- tetragonal Al12C5S8 in I-4, Ge replacing S (Ge_S): an ML model of the study of a defect (r2SCAN+rVV10, against HSE06's band edges) (remark: further charges may be stable) defect formation energy (DFE) with EF at the center of the band gap, under defect-favoring growth conditions 2.46 eV
- Au5Al2Sn2 in P-1, (1-10) surface: ML-r2SCAN work function Φ 4.47 eV
- tetragonal Mo2RuTi2 in I4/mmm: ML-r2SCAN estimated VBM–CBM gap 0.00 eV
- monoclinic Ca6Ge8Hf3O36Si4 in Cm: ML-HSE06 estimated VBM–CBM gap 5.64 eV
- TaNi2Pd in I4/mmm, (116) surface: ML-r2SCAN+rVV10 work function Φ 4.65 eV
- amorphous Fe0.57Co0.3P0.13 alloy: ML-r2SCAN (remark: a learned potential made the glass) mass density (ρ) 7.66 g/cc
- trigonal Al2CaN3 in P-3m1: ML-r2SCAN heat of formation -1.10 eV per atom
- monoclinic B2Ni2Th(110) in C2/c: ML-r2SCAN work function Φ 2.77 eV
- In/c-BN(001) metal-semiconductor junction: ML-r2SCAN with HSE06 band edges (remark: this method failed a lab check) n-type barrier height 3.19 eV
- orthorhombic Pb4Y5(201) in Cmce: ML-r2SCAN work function Φ 3.72 eV
- tetragonal caesium sulphide in P4_2/m: ML-HSE06 estimated VBM–CBM gap 2.92 eV
- a-B0.38Na0.35Si0.27O1.285: ML-r2SCAN with HSE06's shift (remark: a learned potential made the glass; this method failed a lab check) estimated Tauc band gap 6.34 eV